ML estimates for possibly hypothetical materials.

At the ML-r2SCAN+rVV10 level, a (011) slab of RbCdBr3 (C2221) (from the bulk band edges) shows an E_vac − E_CBM of 3.56 eV.

At the ML-r2SCAN with spin–orbit coupling level, SrYZnPo5Au (P31m) shows a spin-splitting parameter α of the conduction band of 0.9546 eV Å.

At the ML-r2SCAN meta-GGA level, ZnGa3Ni5Pd6 (Fddd) shows a max. plasma freq. of 4.22 eV.

According to ML-r2SCAN meta-GGA, Hf2Ti4In3 (C2/m) has a density of states at the Fermi level of 0.583 per eV per atom.

According to ML-r2SCAN meta-GGA, Zr2Pt9Ag (Fmmm) has an interband ε2 averaged over 800–2500 nm of 40.0.

At the ML-r2SCAN+rVV10 level, R-3c gallium oxide (0001) with a Fd-3m zinc gallate (100) overlayer shows an interface dipole Δ of 0.55 eV.

According to ML-r2SCAN with spin–orbit coupling, scheelite-type CaSeO4 has a spin splitting ΔEVB of 0.00 meV.

According to ML-r2SCAN+U, CuFeSb2O5 (P-6m2) has an E(lowest non-FM order) − E(FM) of -156 meV per magnetic atom.

At the ML-HSE06 hybrid DFT level, Tl2V2SnO8 (Cc) shows a predicted direct gap Eg^dir of 4.22 eV.

At the ML-r2SCAN+rVV10 level, hafnium germanate (112) (scheelite type) with a titanium aluminide (101) overlayer (remark: this method failed a lab check) shows an angle of contact of 70 deg.

At the ML-r2SCAN meta-GGA level, HgNbO3 (P-31m) shows an energy separation between the two lowest conduction bands of 0.66 eV.

According to ML-r2SCAN meta-GGA, CsK3Au6S5 (P31m) has a r2SCAN band gap before spin-orbit correction of 2.35 eV.

According to ML-r2SCAN meta-GGA, Zr2Ni2Ir4B (P-6) has a ρ × λ (best axis) of 14.8 ×10⁻¹⁶ Ω m².

At the ML-r2SCAN meta-GGA level, Ge6As5S (C2/m) shows an Im ε_inter at ħω = 0.5 eV of 25.4.

At the ML-r2SCAN meta-GGA level, MgMn3Rh4 (P2/m) shows an Im ε_inter at ħω = 5 eV of 7.47.

At the ML-r2SCAN meta-GGA level, KPt2 (Pna21) shows an average phonon wavenumber of 111 cm^-1.